Estimated by a model fitted to DFT

ML-predicted r2SCAN+rVV10 gives LaTe(100) [Fm-3m] grown on ZnSnO3(11-20) [R3c] (remark: this method failed a lab check: work of separation) an interfacial work of separation of 2.5 J/m^2.

ML-predicted r2SCAN+rVV10 predicts that Fd-3m YRh2(110) on I4/mmm TiGa3(112) has an interfacial work of separation of 3.49 J/m^2.

ML-predicted r2SCAN+rVV10 predicts that Ru4Si3(010) [Pnma] grown on HfO2(110) [Fm-3m] (remark: this method failed a lab check: work of separation) has an interfacial work of separation of 1.54 J/m^2.

ML-predicted r2SCAN+rVV10 predicts that PdGe(011) [Pnma] grown on Tl2PtCl6(111) [Fm-3m] (remark: this method failed a lab check: work of separation) has an interfacial work of separation of 0.63 J/m^2.

ML-predicted r2SCAN+rVV10 gives Pd2Si(11-21) [P-62m] grown on Pt3Si(11-1) [C2/m] an interfacial work of separation of 3.18 J/m^2.

ML-predicted r2SCAN+rVV10 predicts that BaTiO3(100) [P4mm] grown on AlAs(110) [F-43m] has an interfacial work of separation of 0.97 J/m^2.

ML-predicted r2SCAN+rVV10 gives Pm-3m YZn(100) on Fd-3m Si(110) (remark: this method failed a lab check: work of separation) an interfacial work of separation of 3.22 J/m^2.

ML-predicted r2SCAN+rVV10 gives I41/amd Sn(110) on Pnma BaCu2Se2(001) (remark: this method failed a lab check: work of separation) an interfacial work of separation of 1.25 J/m^2.

ML-predicted r2SCAN+rVV10 gives P4/mmm TiAlN2(001) [rock salt (100)] on Pm-3m NdB6(111) an interfacial work of separation of 1.65 J/m^2.

ML-predicted r2SCAN+rVV10 predicts that TaN(10-11) [P-62m] grown on MgF2(100) [P42/mnm] (remark: this method failed a lab check: work of separation) has an interfacial work of separation of 0.94 J/m^2.

ML-predicted r2SCAN+rVV10 gives Ti3InN(100) [Pm-3m] grown on TaRu(101) [P4/mmm] an interfacial work of separation of 4.29 J/m^2.

ML-predicted r2SCAN+rVV10 predicts that P63/mmc Ti2AlN(0001) on R3m InSe(0001) (remark: this method failed a lab check: work of separation) has an interfacial work of separation of 2.42 J/m^2.

ML-predicted r2SCAN+rVV10 gives Ti3Se4(10-10) [P63/m] grown on Bi2O2Se(103) [I4/mmm] (remark: this method failed a lab check: work of separation) an interfacial work of separation of 1.42 J/m^2.

ML-predicted r2SCAN+rVV10 gives Pt3Ge2(001) [Pnma] grown on Cu3AsS4(010) [Pmn21] (remark: this method failed a lab check: work of separation) an interfacial work of separation of 0.9 J/m^2.

ML-predicted r2SCAN+rVV10 predicts that CaF2(111) [Fm-3m] grown on CsN3(100) [I4/mcm] has an interfacial work of separation of 0.37 J/m^2.

ML-predicted r2SCAN+rVV10 gives BaSiO3(001) [P212121] grown on SrAgP(10-10) [P63/mmc] an interfacial work of separation of 0.58 J/m^2.

ML-predicted r2SCAN+rVV10 gives the Li(110)–δ-MoN-type MoN(0001) interface (remark: this method has passed no lab check, and failed one on pairs that react) an interfacial work of separation of 3.32 J/m^2.

ML-predicted r2SCAN+rVV10 gives ScB2(10-11) [P6/mmm] grown on CsN3(110) [I4/mcm] (remark: this method failed a lab check: work of separation) an interfacial work of separation of 0.28 J/m^2.

ML-predicted r2SCAN+rVV10 predicts that CeO2(111) [Fm-3m] grown on Ba2NF(0001) [R-3m] has an interfacial work of separation of 1.25 J/m^2.

ML-predicted r2SCAN+rVV10 predicts that LiPb(01-12) [R-3m] grown on Si2N2O(100) [Cmc21] (remark: this method failed a lab check: work of separation) has an interfacial work of separation of 2.23 J/m^2.

ML-predicted r2SCAN+rVV10 gives Hf5Al3N(0001) [P63/mcm] grown on GaAs(111)B [F-43m] (remark: this method failed a lab check: work of separation) an interfacial work of separation of 2.66 J/m^2.

ML-predicted r2SCAN+rVV10 gives P63/mmc Li3P(0001) on P63/mmc SrCuAs(0001) an interfacial work of separation of 1.22 J/m^2.

ML-predicted r2SCAN+rVV10 gives V2AlC(0001) [P63/mmc] grown on InSe(0001) [R3m] (remark: this method failed a lab check: work of separation) an interfacial work of separation of 1.99 J/m^2.

ML-predicted r2SCAN+rVV10 predicts that SrSnO3(010) [Pnma] grown on ZnGa2O4(100) [Fd-3m] has an interfacial work of separation of 2.23 J/m^2.